Approximate values from a learned model for possibly hypothetical materials:

## hexagonal Mo$_2$AlC [P6$_3$/mmc, #194], Al$_{i}$ diffusion, path: the easiest
ML-r²SCAN on a learned potential's paths results
diffusion barrier: 0.2 eV

## Ge$_2$ON$_2$ (110)/BaSnO$_3$ (110)
ML-r²SCAN+rVV10 with HSE06 band edges results
valence band offset (Ge$_2$ON$_2$ relative to BaSnO$_3$): 0.6 eV

## triclinic Y$_4$Zn$_2$CuW [P$\bar{1}$, #2]
ML-DFT (r2SCAN) results
bare plasma frequency ω$_{pl}$: 2.4 eV

## interface between Hf$_{0.8}$Al$_{0.2}$O$_{1.9}$ and MoSe$_2$ monolayer
ML-r²SCAN with hybrid band edges results
remark: a learned potential made the glass; this method failed a lab check
electron tunneling barrier: 1.9 eV

## hexagonal Ti$_4$Nb$_2$VGe$_4$ [P6$_3$22, #182]
ML-DFT (r2SCAN) results
remark: without LO-TO splitting
top zone-centre optical mode: 338 cm^-1

## InAs$_{0.1875}$P$_{0.3125}$Sb$_{0.5}$/In$_{0.125}$Al$_{0.5}$Ga$_{0.375}$As$_{0.25}$Sb$_{0.75}$, pseudomorphic on InP(110)
ML-HSE06 + SOC results
remark: this method failed a lab check
conduction band offset (In$_{0.125}$Al$_{0.5}$Ga$_{0.375}$As$_{0.25}$Sb$_{0.75}$ relative to InAs$_{0.1875}$P$_{0.3125}$Sb$_{0.5}$): 0.6 eV

## tetragonal YPtGa$_5$ [P4/mmm, #123]
ML-DFT (r2SCAN) results
ΔH$_f$: -0.6 eV/atom

## rhombohedral Ga$_2$AlS$_4$ [R$\bar{3}$m, #166]
ML-DFT (r2SCAN) results
estimated band gap: 1.9 eV

## Sr2ZnSi3SeO12 [P-1]
ML-DFT (r2SCAN) results
bulk modulus: 101 GPa

## Ca2Pt(OH)8 [P21/c], (100) surface
ML-DFT (r2SCAN) results
specific surface energy: 0.4 J/m2

## MoSi$_2$N$_4$ monolayer contacted by Pd (110)
ML-r²SCAN+rVV10 results
unrelaxed W$_{sep}$: 0.7 J/m2

## orthorhombic Ca$_2$ZnO$_3$ [Cmc2$_1$, #36]
ML-PBE0 results
static ε$_r$: 9